Output of a DFT surrogate.

TmHfCdPN2 (P-1, triclinic) was studied in ML-r2SCAN (remark: without LO-TO splitting), where its highest Γ-point phonon frequency equals 679 cm-1.
Within ML-r2SCANh, ZnIn2SnP4 (I-42m, tetragonal) (remark: without LO-TO splitting) is found to have a highest Γ-point phonon frequency of 350 cm-1.